Machine-learning estimates.

- Cu$_2$U$_3$S$_7$ (space group P6$_3$): ML-r2SCAN static dielectric constant κ 21.4